Task: estimate the ML-HSE result for Bi10Br5Cl3O10F2 (Pmma).
Answer: estimated band gap E_g 2.89 eV

Task: estimate the ML-r²SCAN result for Nd2Ni2Pd (P4/mbm).
Answer: G 25.8 GPa

Task: estimate the ML-r2SCAN+rVV10 result for MgAl2GeSb4 (Pmn21).
Answer: G 25.1 GPa

Q: What does ML-r2SCAN+rVV10 give for B2O3-Na2O glass (molar ratio 71:29) (remark: a learned potential made the glass)?
A: The formation energy E_f is -2.49 eV/atom.

Task: estimate the ML model of a dielectric-dependent hybrid + spin-orbit coupling result for β-Al0.25In0.5Ga1.25O3/β-Al1.5In0.25Ga0.25O3 on β-Ga2O3(−201) (remark: this method failed a lab check).
Answer: valence band offset ΔE_v (positive if lower in β-Al1.5In0.25Ga0.25O3) 0.58 eV

Task: estimate the ML-r2SCAN+rVV10 result for In(101) in contact with Sr-terminated SrZrO3(101) (orthorhombic perovskite type) (remark: this method failed a lab check).
Answer: ideal work of separation (W_sep) 0.77 J/m^2

Task: estimate the ML-r2SCAN with hybrid band edges result for Nb2O5 deposited on GaSb (remark: a learned potential made the glass; this method failed a lab check).
Answer: conduction band offset (Nb2O5 minus GaSb) 0.67 eV

Q: What does ML-r²SCAN give for a (111)-oriented surface of Al4VSbO10 (P213)?
A: The ionization energy is 5.73 eV.

Task: estimate the ML-r2SCAN+rVV10 result for Pnma GeSe(100) on R-3m Bi2GeTe4(0001) (remark: this method failed a lab check).
Answer: separation work 0.33 J/m^2

Task: estimate the ML-r2SCAN with HSE06 band edges result for interstitial Ag in Cu2MgSiTeSe3 (Cm) (in the growth that favours it most) (remark: further charges may be stable).
Answer: ΔH_f (E_F = E_VBM + E_g/2) 1.50 eV

Q: What does ML-r2SCAN with HSE06 band edges give for the SiGe(100)–Ir interface (remark: this method failed a lab check)?
A: The E_c − E_F at the interface is 0.80 eV.

Task: estimate the ML-r2SCANh result for Sc3HfSi4O13N (C2/m) (remark: without LO-TO splitting).
Answer: top zone-centre optical mode 1124 cm-1

Q: What does ML-r2SCAN+rVV10 give for a (001)-oriented surface of Zn2GeTe2Se2 (C2)?
A: The surface energy γ is 0.53 J/m^2.

Q: What does ML-r2SCAN+rVV10 with HSE06 band edges give for ZnP2(001)/MgTe2(110)?
A: The valence band offset ΔE_v (positive if lower in MgTe2) is -0.04 eV.

Task: estimate the ML-r²SCAN result for TiPd2Zn (I4/mmm).
Answer: bare plasma frequency ω_pl 2.52 eV

Q: What does ML-r2SCAN+rVV10 give for K2Sr2Se3 (I213)?
A: The electron effective mass is 0.33 m_0.